Predictions of a model fitted to DFT for materials that may not exist (not simulated directly):

monoclinic intermetallic Mg3Ga2Ni2Sn7 (space group #10) was studied in ML-r²SCAN, where its optical reflectivity R at 650 nm equals 73 %.

orthorhombic intermetallic YNiFeAl3 (space group #63) was studied in ML-r²SCAN, where its optical reflectivity R at 650 nm equals 54 %.

Within ML-r²SCAN, monoclinic La6Ge2P3Se (space group #12) is found to have an optical reflectivity R at 650 nm of 30 %.

tetragonal ZrCoGe (zirconium cobalt germanide) (space group #129) was studied in ML-r²SCAN, where its optical reflectivity R at 650 nm equals 51 %.

Within ML-r²SCAN, tetragonal Pd6GeTe (space group #123) is found to have an optical reflectivity R at 650 nm of 63 %.

tetragonal SrAu6Si4 (strontium gold silicide) (space group #121) was studied in ML-r²SCAN, where its optical reflectivity R at 650 nm equals 58 %.

Sr3LaAl7Pt3 (space group Cm) was studied in ML-r²SCAN, where its optical reflectivity R at 650 nm equals 54 %.

Within ML-r²SCAN, orthorhombic Pd6Sn3VTi2Hf12 (space group #25) is found to have an optical reflectivity R at 650 nm of 56 %.

tetragonal intermetallic Ta3NbMn2 (space group #128) was studied in ML-r²SCAN, where its optical reflectivity R at 650 nm equals 58 %.

cubic intermetallic NbInCuAg3 (space group #216) was studied in ML-r²SCAN, where its optical reflectivity R at 650 nm equals 57 %.

Within ML-r²SCAN, CoNi4Ir3 (space group P4/mmm) is found to have an optical reflectivity R at 650 nm of 73 %.

Within ML-r²SCAN, cubic intermetallic Zn4PtIn (space group #216) is found to have an optical reflectivity R at 650 nm of 68 %.

Within ML-r2SCAN+rVV10, tetragonal PdY4TeSe2 (space group #123) is found to have an optical reflectivity R at 650 nm of 33 %.

Within ML-r²SCAN, hexagonal intermetallic YbBe13 (space group #189) is found to have an optical reflectivity R at 650 nm of 53 %.

hexagonal intermetallic Sr2Ag4Ga3Al (space group #191) was studied in ML-r²SCAN, where its optical reflectivity R at 650 nm equals 73 %.

Within ML-r²SCAN, tetragonal Ca3Mg2CdGe3 (calcium magnesium cadmium germanide) (space group #99) is found to have an optical reflectivity R at 650 nm of 51 %.

monoclinic Fe9LiSiN10 (space group #5) was studied in ML-r²SCAN, where its optical reflectivity R at 650 nm equals 46 %.

Within ML-r2SCAN+rVV10, monoclinic SrPdSb (strontium palladium antimonide) (space group #12) is found to have an optical reflectivity R at 650 nm of 39 %.

Within ML-r2SCAN+rVV10, Sr3Au2Zn2Sb4 (space group P-3m1) is found to have an optical reflectivity R at 650 nm of 46 %.

Within ML-r²SCAN, tetragonal intermetallic Er2Au2Sn (space group #127) is found to have an optical reflectivity R at 650 nm of 62 %.

Al2Te (space group Pnma) was studied in ML-r²SCAN, where its optical reflectivity R at 650 nm equals 62 %.

Within ML-r²SCAN, cubic intermetallic CrRuPdGa (space group #216) is found to have an optical reflectivity R at 650 nm of 55 %.

Within ML-r²SCAN, tetragonal SrMnAgP (strontium manganese silver phosphide) (space group #129) is found to have an optical reflectivity R at 650 nm of 40 %.

Within ML-r²SCAN, tetragonal RuBe2Si (ruthenium beryllium silicide) (space group #123) is found to have an optical reflectivity R at 650 nm of 48 %.

Within ML-r²SCAN, CaCoOsSi2 (space group I-4m2) is found to have an optical reflectivity R at 650 nm of 47 %.

monoclinic Zn6ON2F3 (space group #12) was studied in ML-r²SCAN, where its optical reflectivity R at 650 nm equals 11 %.

Within ML-r²SCAN, cubic AuRh3Nb2MnTi3Sc2 (space group #216) is found to have an optical reflectivity R at 650 nm of 58 %.

Within ML-r2SCAN+rVV10, monoclinic Sr6IrN (strontium iridium nitride) (space group #12) is found to have an optical reflectivity R at 650 nm of 39 %.

Within ML-r²SCAN, cubic intermetallic TiZrTaCr (space group #216) is found to have an optical reflectivity R at 650 nm of 53 %.

Within ML-r²SCAN, orthorhombic Te6Mo10Se4S5 (space group #25) is found to have an optical reflectivity R at 650 nm of 40 %.

Within ML-r²SCAN, orthorhombic Ti3PdB3 (titanium palladium boride) (space group #63) is found to have an optical reflectivity R at 650 nm of 53 %.

Within ML-r²SCAN, Ca2Al3Sn (space group R-3m) is found to have an optical reflectivity R at 650 nm of 63 %.